Estimates from a network trained on simulations for materials that may not exist (not calculations)

According to ML-HSE06 + SOC, the In0.3125Ga0.6875As0.25Sb0.75/AlAsSb (Sb fraction 0.9375) interface, strained to InAs (001) (remark: this method failed a lab check) has an Ec(AlAs0.0625Sb0.9375) - Ec(In0.3125Ga0.6875As0.25Sb0.75) of 0.76 eV. According to ML-HSE06 + SOC, Zn0.875Cd0.125Se/Zn0.75Cd0.1875Mg0.0625Se on MgS0.6875Se0.3125(110) (remark: this method failed a lab check) has an Ec(Zn0.75Cd0.1875Mg0.0625Se) - Ec(Zn0.875Cd0.125Se) of 0.00 eV. At the ML-HSE06 + SOC level, GaAs/Al0.75Ga0.25As0.75Sb0.25 on In0.25Ga0.75As(001) (remark: this method failed a lab check) shows an Ec(Al0.75Ga0.25As0.75Sb0.25) - Ec(GaAs) of 0.44 eV. At the ML-HSE06 + SOC level, the InGaAs (In fraction 0.1875)/GaAsP (P fraction 0.3125) interface, strained to GaAs (001) (remark: this method failed a lab check) shows an Ec(GaAs0.6875P0.3125) - Ec(In0.1875Ga0.8125As) of 0.36 eV.